Within ML-DFT-r2SCAN, Mg(NH3)2Br2 (Pnma) is found to have an effective mass (holes) of 2.20 m_e.
Within ML-r2SCAN+rVV10, the W(100)–1L α-In2Se3 (octahedral In down) interface is found to have an unrelaxed W_sep of 5.52 J m-2.